Q: What does ML-DFT-r2SCAN give for the (0001) surface of Cu15Te8 in P3m1?
A: The work function is 4.7 eV.

Q: What does ML-DFT-r2SCAN give for tetragonal Cs3ZrIn3O8 in No. 122?
A: The hole mass is 5 m_e.

Q: What does ML-PBE0 give for cubic RaLuLaTiO6 in No. 216?
A: The electronic permittivity is 4.6.

Task: estimate the ML-r2SCAN+rVV10 result for ML hafnium disulfide in contact with nickel monoaluminide (110).
Answer: unrelaxed work of separation 0.6 J/m²

Task: estimate the ML-DFT-r2SCAN result for TiTaVW in F-43m.
Answer: estimated band gap 0.0 eV

Q: What does ML-r2SCAN+rVV10 give for niobium diarsenide (20-1) covered by niobium disilicide (10-11) (remark: this method failed a lab check)?
A: The work of separation is 2.3 J/m².

Task: estimate the ML-r2SCAN+rVV10 result for orthorhombic TiZrS4 in No. 65.
Answer: plasma frequency 0.5 eV

Q: What does ML-r2SCAN+rVV10 give for amorphous Al0.72Mg0.28Ox (remark: a learned potential made the glass)?
A: The Young's modulus is 142 GPa.

Q: What does ML-r2SCAN on a learned potential's paths give for titanium diffusing interstitially in cubic Ti3SnAu in No. 221 (path: the easiest)?
A: The migration barrier is 0.4 eV.

Task: estimate the ML-DFT-HSE06 result for a (0 0 1)-oriented surface of triclinic CuV3O8 in No. 2 (from the bulk band edges).
Answer: ionization potential 8.0 eV

Q: What does ML-DFT-r2SCAN give for tetragonal AlCo4Pd3Pt20 in No. 119?
A: The estimated band gap is 0.0 eV.

Task: estimate the ML-DFT-HSE06 result for silicon-site aluminum in tetragonal Ag2BeSiSe4 in No. 82 (remark: further charges may be stable).
Answer: transition level above valence band (0/-1) 0.1 eV

Q: What does ML-r2SCAN+rVV10 give for tetragonal LiGaTe2 (lithium gallium telluride) in No. 122 (temperature: 300)?
A: The mean lattice thermal conductivity with one isotope of each element at 300 K by the Boltzmann equation in r2SCAN is 6 W/(m K).

Q: What does ML-r2SCAN+rVV10 give for ML WSSe (Se side down) in contact with rhodium (100)?
A: The unrelaxed work of separation is 1.4 J/m².

Task: estimate the ML-DFT-HSE06 result for monoclinic RbGdP4O12 in No. 15.
Answer: electronic permittivity 2.5

Task: estimate the ML-DFT-r2SCAN result for orthorhombic P7Ag in No. 47.
Answer: resistivity at 300 K 46 μΩ cm

Task: estimate the ML-DD-r2SCANH with spin-orbit coupling result for triclinic Ba3Lu8Mg3O18 in No. 1.
Answer: estimated band gap 6.1 eV

Task: estimate the ML-r2SCAN+rVV10 with HSE06 band edges result for the calcium oxide (100)/scandium tantalate (010) heterojunction.
Answer: valence offset (film less substrate) 1.0 eV

Q: What does ML-r2SCAN, quasi-harmonic to first order give for tetragonal MgSnP2 in No. 122?
A: The mean linear thermal expansion at 300 K by r2SCAN is 4 10⁻⁶/K.

Q: What does ML-r2SCAN+rVV10 give for monoclinic Pt(SeO4)2 in No. 12 (remark: without LO-TO splitting)?
A: The highest zone-center phonon is 995 cm-1.

Task: estimate the ML-DFT-r2SCAN result for the (13-3) surface of Ca4In(SH)S5 in Cm.
Answer: ionization potential 5.4 eV

Q: What does ML-DFT-HSE06 give for monoclinic Ra2Ag2ZrS5 in No. 12?
A: The electronic permittivity is 6.5.

Q: What does ML-DFT-r2SCAN give for a neutral nitrogen monovacancy in hexagonal Hf2InN in No. 194 (N-rich)?
A: The formation energy is 4.4 eV.

Q: What does ML-HSE06 with spin–orbit coupling give for the indium phosphide/Zn0.5625Cd0.4375S0.625Se0.375 interface on a (110) InP substrate (remark: this method failed a lab check)?
A: The electron barrier from the first layer into the second is -0.1 eV.

Task: estimate the ML-DFT-HSE06 result for Mg3MnIr8Se16 in Fd-3m.
Answer: electronic permittivity 10

Q: What does ML-r2SCAN with HSE06 band edges give for the interface between Zr5Pb3 and aluminum nitride (10-10) (remark: this method failed a lab check)?
A: The electron barrier is 2.4 eV.

Q: What does ML-r2SCAN+rVV10 give for amorphous Ga0.64As0.24Se0.12 (remark: a learned potential made the glass)?
A: The density is 5.2 g/cm³.

Q: What does ML-r2SCAN+rVV10 give for amorphous Sb oxynitride with 29% N (remark: a learned potential made the glass)?
A: The Young's modulus is 56 GPa.

Q: What does ML-r2SCAN+rVV10 give for amorphous Si0.8Al0.15Sr0.05Ox (remark: a learned potential made the glass)?
A: The formation energy is -3.0 eV/atom.

Q: What does ML-HSE06 with spin–orbit coupling give for the In0.125Ga0.875As0.5625P0.4375/Si1−xGex (x = 0.875) interface on a (001) Ge substrate (remark: this method failed a lab check)?
A: The electron barrier from the first layer into the second is -0.1 eV.

Q: What does ML-r2SCAN+rVV10 with HSE06 band edges give for monolayer ZrNCl on Os(0001) (remark: this method failed a lab check)?
A: The electron barrier is 0.4 eV.

Q: What does ML-DFT-r2SCAN give for orthorhombic YRhGa2 in No. 59?
A: The plasma frequency is 4.1 eV.